Estimates, from a fitted model

# ML-estimated bandgap [eV]; ML-estimated bulk modulus B [GPa]; ML-estimated formation enthalpy [eV/atom]; ML-estimated Debye temperature [K]; ML-estimated static dielectric constant
Tb0.8Dy0.2TaO4 = 4.71, 171, -3.53, 413, 18.0
Br2Ge3O15Sr4W3 = 2.53, 76, -2.43, 324, 10.4
Ba3Li4Sb4 = 0.85, 33.7, -0.97, 232, 17.8
Ga3K3S20Zr7 = 2.32, 32.8, -1.60, 255, 15.7
BrGd3Pb2S8 = 1.73, 53, -1.45, 217, 28.1
Na2PdBr4 = 1.77, 15.5, -1.27, 160, 6.2
GaGeKS4 = 3.32, 22.4, -0.95, 233, 7.9
CoH4Br3N = 3.22, 16.4, -0.59, 205, 5.6
Y6Mg3Ge2Se12S4 = 2.16, 58, -1.66, 261, 14.2
AlSi12 = 0.85, 89, 0.00, 563, 13.2
Ba2CaCrO6 = 1.62, 106, -2.78, 396, 18.8
Zn0.9Sr0.1O = 3.19, 128, -1.91, 391, 9.5
AgCu3S4Si = 2.43, 82, -0.46, 286, 9.4
Si0.3Hg2Ge0.7Se4 = 1.34, 40.3, -0.32, 167, 18.7
Co0.25As3S0.75 = 0.94, 43.4, -0.16, 282, 19.3
Ga3Te6Y = 0.74, 32.8, -0.76, 188, 15.5
BaWO3(SO3) = 4.05, 53, -2.28, 267, 11.2
LiO2Pr = 4.83, 109, -3.10, 411, 23.2
BaZnSeF = 2.82, 52, -2.40, 250, 12.5
Cs2P2PtSe6 = 1.55, 14.7, -0.70, 131, 8.3
Pnma La0.85Dy0.15GaO3 = 4.65, 173, -3.09, 498, 24.1
Ama2 SnHgBiS4 = 1.51, 32.0, -0.38, 184, 38.9
CsPb0.2Sn0.8I3 = 1.28, 14.3, -1.04, 116, 31.1
InBi2Se4Cl = 1.12, 39.3, -0.54, 178, 52